ML-r2SCAN+rVV10 gives Cs1 Rb2 S4 Ta1 (I4̄2m) an electron mass (along c) of 1.16 m_e.
ML-r2SCAN+U gives Ag2 C2 Ni1 O6 (R3̄m) a hole mass (along c) of 9.8 m_e.